Approximate values: calculated results with some random noise added.

The approximate HSE06 hybrid DFT segregation energy (from the interior of GaN) for the In$_{0.25}$Ga$_{0.75}$N/GaN(0001) heterostructure with an interfacial N atom replaced by O (2.85×10¹⁴ cm⁻²) is -0.39 eV.
The approximate r2SCAN meta-GGA value of the segregation energy (from the interior of Si) for Bi in place of Ge or Si at the interface of Si on Si0.75Ge0.25(001) (0.83×10¹⁴ per cm²) (remark: the alloy is an ordered stand-in) is -0.04 eV.
Within approximate r2SCAN meta-GGA, the segregation energy (from the interior of In0.5Ga0.5P) for As in place of P at the interface of In0.5Al0.5P on In0.5Ga0.5P(001) (0.78×10¹⁴ per cm²) comes to about 0.0 eV.
The approximate r2SCAN meta-GGA result for the segregation energy (from the interior of GaAs) of P in place of As at the interface of AlAs on GaAs(001) (1.56×10¹⁴ per cm²) is -0.04 eV.
Within the approximate HSE06 hybrid DFT approximation, the segregation energy (from the interior of Si0.75Ge0.25) for substitutional Bi on Ge or Si sites at the Si/Si$_{0.75}$Ge$_{0.25}$(001) heterointerface (1.66×10¹⁴ cm⁻²) (remark: the alloy is an ordered stand-in) takes the value 0.06 eV.
For a substitutional B impurity (Al or Ga site) at the AlAs/GaAs(001) interface (1.56×10¹⁴ cm⁻²), the approximate HSE06 hybrid DFT segregation energy (from the interior of AlAs) is about -0.12 eV.
This section concerns an interstitial sodium impurity at the film-substrate interface of GaAs on Ge(001) (0.78×10¹⁴ cm⁻²), whose segregation energy (from the interior of Ge) in approximate r2SCAN meta-GGA is -0.1 eV.
As for Sn_Ge or Sn_Si at the Si$_{0.5}$Ge$_{0.5}$/Si(001) interface (0.84×10¹⁴ cm⁻²) (remark: the alloy is an ordered stand-in), the segregation energy (from the interior of Si) with approximate r2SCAN meta-GGA comes out at -0.13 eV.
System: Ga in place of Ge or Si at the interface of Ge on Si0.25Ge0.75(001) (0.79×10¹⁴ per cm²) (remark: the alloy is an ordered stand-in); functional: approximate r2SCAN meta-GGA; segregation energy (from the interior of Ge): about 0.02 eV.
The segregation energy (from the interior of AlAs) for Sb in place of As at the interface of AlAs on GaAs(001) (1.56×10¹⁴ per cm²), according to approximate HSE06 hybrid DFT, is -0.3 eV.
Question: For zinc incorporated on aluminum, gallium or indium sites at the interface between In$_{0.5}$Al$_{0.5}$As and the In$_{0.5}$Ga$_{0.5}$As(001) substrate (0.72×10¹⁴ cm⁻²), what is the segregation energy (from the interior of In0.5Ga0.5As) in approximate r2SCAN meta-GGA? Answer: 0.10 eV.
